# Predictions of a model fitted to DFT for materials that may not exist (not first-principles results)

Gd$_2$GeNiO$_6$ (R3) / ML-hybrid DFT (HSE06) / predicted band gap: 5.15 eV
FeMnO$_6$Te (C2) / ML-hybrid DFT (HSE06) / predicted band gap: 2.48 eV
KAg2InCl6 (R3) / ML-hybrid DFT (HSE06) / predicted band gap: 3.29 eV
BaS$_3$Se (Pnma) / ML-hybrid DFT (HSE06) / predicted band gap: 2.47 eV
TbAgSe2 (P3m1) / ML-hybrid DFT (HSE06) (remark: 4f levels left out) / predicted band gap: 2.38 eV
TaF5 (C2) / ML-hybrid DFT (HSE06) / predicted band gap: 7.80 eV
KCuCl6 (R-3) / ML-hybrid DFT (HSE06) / predicted band gap: 1.51 eV
CuGaRbTe$_3$ (Pnma) / ML-hybrid DFT (HSE06) / predicted band gap: 0.04 eV
O$_{15}$Pd$_2$Se$_3$Sr$_3$ (P2$_1$2$_1$2) / ML-DD-r2SCANH with spin-orbit coupling / predicted band gap: 5.02 eV
CaSc$_6$Se$_8$ (Fm-3m) / ML-hybrid DFT (HSE06) / predicted band gap: 0.00 eV
KLu$_4$NiO$_8$ (Cmmm) / ML-hybrid DFT (HSE06) / predicted band gap: 2.58 eV
Ar$_3$As$_4$Na$_6$NiW (P2$_1$) / ML-hybrid DFT (HSE06) / predicted band gap: 1.14 eV
Be$_2$Ga$_4$H$_{21}$LiMg$_2$ (P1) / ML-hybrid DFT (HSE06) / predicted band gap: 5.66 eV
N$_2$ThTi$_6$ (P-42$_1$m) / ML-hybrid DFT (HSE06) / predicted band gap: 0.00 eV
BePt3Se2S2 (Pmn21) / ML-DD-r2SCANH with spin-orbit coupling / predicted band gap: 1.23 eV
AlAs$_3$O$_{12}$Ti$_2$ (R-3c) / ML-hybrid DFT (HSE06) / predicted band gap: 3.92 eV
K$_6$Li$_6$S$_3$Se$_2$Te (P4/n) / ML-hybrid DFT (HSE06) / predicted band gap: 3.47 eV
CrSbO5 (C2/c) / ML-hybrid DFT (HSE06) / predicted band gap: 2.30 eV
Hg5Zn3S8 (I-4m2) / ML-G0W0 with spin-orbit coupling / predicted band gap: 1.19 eV
Ba$_4$OPSb (Cmcm) / ML-hybrid DFT (HSE06) / predicted band gap: 1.21 eV
SrSb2O4 (Pbcm) / ML-hybrid DFT (HSE06) / predicted band gap: 3.86 eV
Ag$_3$NbO$_4$ (Cc) / ML-G0W0 with spin-orbit coupling / predicted band gap: 2.17 eV
CdO$_9$Zn$_2$Zr$_3$ (C2/m) / ML-G0W0 with spin-orbit coupling / predicted band gap: 4.79 eV
Cd3In3As2PTe3 (Cm) / an ML model of an optimally tuned hybrid with spin-orbit coupling / predicted band gap: 0.88 eV